Estimates, from a fitted model

For each compound: ML-estimated band gap E_g [eV]; ML-estimated volume per atom [Å³]; ML-estimated bulk modulus [GPa]; ML-estimated ε_0; ML-estimated total thermal conductivity [W/(m K)]
CsBiTe2 = 0.54 40.3 26.2 32.6 0.57
Na2GeS3 [#12] = 3.19 23.7 26.4 8.3 1.64
Rb3Ga0.3AuSn3.7 = 0.84 38.2 18.0 12.8 0.63
Ga0.4As1.6S0.3 = 1.36 23.4 36.3 14.7 2.49
K3Li3MgHgTe5 = 1.98 30.7 22.0 10.7 0.65
Ba0.75Sr0.25SO4 = 8.01 14.08 56 10.8 1.90
Na2In0.24Bi1.76SiS6 = 1.97 24.0 31.1 21.5 0.59
FeGa2.37Al0.63 = 0.33 15.71 102 37.6 4.46
CaSe0.15S0.85 [#225] = 4.24 23.5 61 10.0 8.3
Pb0.5Sr0.5Te = 1.18 35.1 35.7 32.1 0.95
Cu3TiPbO7 = 1.44 11.14 132 27.1 2.47
Ba2Te0.15As2Se4.85 [#4] = 1.42 29.5 27.9 19.8 0.53
TlHgSbSe3 = 1.43 28.1 23.8 36.7 0.367
Cs2SiSb2 = 1.34 41.0 14.7 10.3 0.95
Zn4SeCl6 = 4.37 24.3 23.9 6.7 1.11
Ga0.99Hg0.01Sb0.95O0.05 = 0.60 27.8 58 16.7 8.2